# Output of a DFT surrogate for real and hypothetical materials

[ML-r2SCAN shifted to the HSE06 gap] NiAl2Se4 [P3m1]: index of refraction n for 589 nm light = 2.91
[ML-r2SCAN+rVV10 shifted to the HSE06 gap] K10InSiAu3S10 [I-42d]: index of refraction n for 589 nm light = 2.14
[ML-r2SCAN+rVV10 shifted to the HSE06 gap] Ra2SnSe2S2 [P21/m]: index of refraction n for 589 nm light = 2.41
[ML-r2SCAN shifted to the HSE06 gap with spin–orbit coupling] Cs2LiLaAt6 [Fm-3m]: index of refraction n for 589 nm light = 2.20
[ML-r2SCAN+rVV10 shifted to the HSE06 gap] ZnAl2As2Te [Pmn21]: index of refraction n for 589 nm light = 3.12
[ML-r2SCAN shifted to the HSE06 gap with spin–orbit coupling] Sr4BiPO [I4mm]: index of refraction n for 589 nm light = 3.16
[ML-r2SCAN shifted to the HSE06 gap] AuAl5S8 [F-43m]: index of refraction n for 589 nm light = 2.71
[ML-r2SCAN+rVV10 shifted to the HSE06 gap] Ag3CuSc4Se8 [P-1]: index of refraction n for 589 nm light = 3.49
[ML-r2SCAN shifted to the HSE06 gap] La2Cr2Ga4Se3O9 [R3]: index of refraction n for 589 nm light = 2.27
[ML-r2SCAN+U shifted to the HSE06 gap] CaV2FeGa6 [R3]: index of refraction n for 589 nm light = 4.04
[ML-r2SCAN shifted to the HSE06 gap] K3Cd2ZnF9 [P-3m1]: index of refraction n for 589 nm light = 1.47
[ML-r2SCAN shifted to the HSE06 gap] La4Eu2UO12 [R-3]: index of refraction n for 589 nm light = 2.05
[ML-r2SCAN shifted to the HSE06 gap] Ca3GaAs3 [Pnma]: index of refraction n for 589 nm light = 3.61
[ML-r2SCAN shifted to the HSE06 gap with spin–orbit coupling] RbDyY4Te6S2 [P21/m]: index of refraction n for 589 nm light = 3.02
[ML-r2SCAN+rVV10 shifted to the HSE06 gap] C24H28N4P14 [P1]: index of refraction n for 589 nm light = 2.22
[ML-r2SCAN+rVV10 shifted to the HSE06 gap] C7H13Br3HgN2 [Cc]: index of refraction n for 589 nm light = 1.84